# Estimates from a network trained on simulations for real and hypothetical materials

BaMg$_2$Bi$_2$ [No. 164], temperature: 300 / ML-DFT (r2SCAN) / mean κ$_{lat}$ at 300 K with no phonon–isotope scattering (r2SCAN phonon BTE) 6.1 W/(m·K)
CsReF8 [P4/nmm] / ML-r²SCAN+rVV10 / mean κ$_{lat}$ at 300 K with no phonon–isotope scattering (r2SCAN phonon BTE) 0.57 W/(m·K)